Crystal & Space group & Method & Remark & Highest phonon wavenumber at q = 0 (without LO–TO splitting) [cm⁻¹] \\
\hline
Cu$_{3}$Sn & Pm$\bar{3}$m & ML-r²SCAN & without LO-TO splitting & 203 \\
Ca4Ga2O7 & P21/c & ML-HSE06 & without LO-TO splitting & 763 \\
Pr(WO$_{4}$)(OH) & R3m & ML-r²SCAN & without LO-TO splitting & 3594 \\
Ti6Co16In7 & Fm-3m & ML-r²SCAN & without LO-TO splitting & 304 \\
KMoO3Cl & P21/c & ML-r²SCAN & without LO-TO splitting & 980 \\
Mg$_{3}$PtO$_{2}$(BO$_{3}$)$_{2}$ & P$\bar{4}$m2 & ML-r²SCAN & without LO-TO splitting & 1416 \\
Ca$_{2}$GeO$_{4}$ & Fddd & ML-r²SCAN & without LO-TO splitting & 769 \\
C$_{13}$H$_{16}$O$_{3}$Si & Cc & ML-r²SCANh & without LO-TO splitting & 3178 \\
Sr$_{3}$GeNiO$_{6}$ & P3m1 & ML-r²SCAN+U & without LO-TO splitting & 733 \\
BOF & C2/c & ML-r²SCAN+rVV10 & without LO-TO splitting & 1438 \\
YScO$_{4}$H$_{2}$ & R$\bar{3}$m & ML-r²SCAN & without LO-TO splitting & 3146 \\
Rb$_{3}$Li$_{2}$GaMo$_{4}$O$_{16}$ & I$\bar{4}$2d & ML-r²SCAN+U & without LO-TO splitting & 972 \\